A fitted model's guesses for materials that may not exist:

| Compound | Theory | Remark | Result |
|---|---|---|---|
| Ga₀.₈₁₂₅In₀.₁₈₇₅P–AlP heterointerface, pseudomorphic on Si₀.₂₅Ge₀.₇₅(001) | ML-HSE06 + spin-orbit coupling | this method failed a lab check | valence band offset E_v(In₀.₁₈₇₅Ga₀.₈₁₂₅P) − E_v(AlP) 0.53 eV |
| a-La₀.₆₈Nb₀.₃₂O₁.₈₂ | ML-DFT (r2SCAN) | a learned potential made the glass | static relative permittivity ε_r 24.1 |
| Mo₃Os/InGaP₂ (001) stack | ML-DFT (r2SCAN) | - | areal energy density of the interface 0.77 J/m^2 |
| InP–Hg₀.₃₇₅Mg₀.₆₂₅S₀.₄₃₇₅Se₀.₅₆₂₅ heterointerface, pseudomorphic on InP(001) | ML-HSE06 + spin-orbit coupling | this method failed a lab check | conduction band offset E_c(Hg₀.₃₇₅Mg₀.₆₂₅S₀.₄₃₇₅Se₀.₅₆₂₅) − E_c(InP) -0.12 eV |